formula & symmetry & system & functional & result \\
\hline
Hf4Al5 & C2/m & (31-2) surface & ML-RPBE & N adsorption energy (RPBE) -2.2 eV \\
Zr₃I₂ (0001) & R-3m, no. 166 & - & an ML model of the study of adsorption in HSE06 (starting from r²SCAN's structures) & chlorine adsorption energy calculated with the HSE06 hybrid functional -0.4 eV \\
MoNi8Ir2 & P-1 & (01-1) surface & ML-RPBE & C adsorption energy (RPBE) 1.7 eV \\
YZr₄ScAsC (10-17) & R3m, no. 160 & - & an ML model of the study of adsorption in HSE06+D4 (starting from r²SCAN's structures) & HSE06-D4 adsorption energy of OH -3.0 eV \\
ScZnGe (11-23) & P6₃/mmc, no. 194 & - & ML-RPBE & H adsorption energy (RPBE) -0.5 eV \\
Mg₂Cu₂In (0001) & R-3m, no. 166 & - & an ML model of the study of adsorption in HSE06 (starting from r²SCAN+rVV10's structures) & oxygen adsorption energy calculated with the HSE06 hybrid functional -0.7 eV \\
Pt₃Ir (111) & Pm-3m, no. 221 & - & ML-RPBE & C adsorption energy (RPBE) 1.9 eV \\
CoSnPt (131) & Cmcm, no. 63 & - & ML-RPBE & N adsorption energy (RPBE) 0.4 eV \\
H₁₃Ru₇C₇N₃O₈ (100) & Cmce, no. 64 & - & an ML model of the study of adsorption in HSE06+D4 (starting from r²SCAN+rVV10's structures) & HSE06-D4 adsorption energy of CO -0.7 eV \\
CaIr₂B₂ (111) & Fddd, no. 70 & - & an ML model of the study of adsorption in HSE06+D4 (starting from r²SCAN's structures) & energy of adsorption of sulfur from D4-corrected HSE06 -2.6 eV \\
BaCuZn₃ (111) & Cmcm, no. 63 & - & ML-r2SCAN & E_ads of CO (r2SCAN) -1.0 eV \\
Mo₃SrTe₄ (210) & Pmn2₁, no. 31 & - & ML-RPBE & H adsorption energy (RPBE) 0.2 eV \\
ReLa23Si8 & P4/mmm & (111) surface & ML-RPBE & O adsorption energy (RPBE) -2.9 eV \\
FeIn₂Se₃S (012) & P-1, no. 2 & - & ML-r2SCAN & E_ads of H₂O (r2SCAN) -0.9 eV \\
La4PSe5 & Cmcm & (010) surface & ML-r2SCAN & r²SCAN adsorption energy of C 3.9 eV \\
Sc₆GaN₆ (001) & P4/nmm, no. 129 & - & an ML model of the study of adsorption in HSE06 (starting from r²SCAN's structures) & chlorine adsorption energy calculated with the HSE06 hybrid functional -1.3 eV \\
MnCoAl (301) & P4₂/mnm, no. 136 & - & ML-r2SCAN & r²SCAN adsorption energy of Cl -1.8 eV \\
Pd₂Ag (210) & Pnma, no. 62 & - & an ML model of the study of adsorption in HSE06 (starting from r²SCAN's structures) & ΔE_ads(CO) at the HSE06 level -2.0 eV \\
LaY2Ga4 & Immm & (123) surface & ML-BEEF-vdW, on RPBE's structures & E_ads(H) from BEEF-vdW -0.5 eV \\
SmMo₂Fe₁₀ (001) & Immm, no. 71 & - & an ML model of the study of adsorption in HSE06 (starting from r²SCAN's structures) & hydrogen adsorption energy calculated with the HSE06 hybrid functional -0.9 eV \\
ThFe2AlC & Cmcm & (010) surface & ML-RPBE & C adsorption energy (RPBE) 1.6 eV \\
Ti6Mn5In & Pm-3 & (210) surface & ML-RPBE & ΔE_OH* (RPBE) -1.8 eV \\
Ti3TaNb & C2/m & (11-3) surface & ML-r2SCAN & r²SCAN adsorption energy of N -3.3 eV \\
Y2CuGe3 & Fmmm & (100) surface & an ML model of the study of adsorption in HSE06+D4 (starting from r²SCAN's structures) & energy of adsorption of hydrogen from D4-corrected HSE06 -0.7 eV \\
TaNbMo (0001) & P3m1, no. 156 & - & ML-r2SCAN & r²SCAN adsorption energy of C 0.7 eV \\
CuSO3 & R-3 & (10-10) surface & an ML model of the study of adsorption in HSE06 (starting from r²SCAN+rVV10's structures) & ΔE_ads(CO) at the HSE06 level -0.4 eV \\
V₅Zn₆ (131) & Cmmm, no. 65 & - & ML-RPBE & C adsorption energy (RPBE) 1.4 eV \\
Cu₂CdGeTe₄ (100) & I-4, no. 82 & - & an ML model of the study of adsorption in HSE06 (starting from r²SCAN's structures) & ΔE_ads(CO) at the HSE06 level -0.7 eV \\
YBiO (111) & Cmcm, no. 63 & - & ML-RPBE & N adsorption energy (RPBE) 0.6 eV \\
KMnO₂ (20-1) & C2/m, no. 12 & - & ML-r2SCAN & E_ads of NH₃ (r2SCAN) -0.7 eV \\
ZrTc4Cu2 & P42/mnm & (001) surface & ML-RPBE & S adsorption energy (RPBE) -2.3 eV \\
V₃Fe₂C₄ (10-10) & P6₃/mmc, no. 194 & - & ML-RPBE & O adsorption energy (RPBE) -0.6 eV \\